Ba3Al7Rh (R3) by ML-r2SCAN → daylight through a 10 nm film 24.4 %
Ni(001) on NiSi2(111) (fluorite structure) by ML-r²SCAN+rVV10 → spacing 1.59 Å
Ba<sub>2</sub>AlSbTe<sub>5</sub> (#1), at 300 K by ML-r²SCAN+rVV10 → heat capacity weighted anharmonic linewidth percent of frequency 3.50
Tm<sub>2</sub>O<sub>2</sub>S(01-11) [P-3m1]/BaAl<sub>2</sub>O<sub>4</sub>(0001) [P6<sub>3</sub>22] stack by ML-r²SCAN+rVV10 → interface dipole 0.56 eV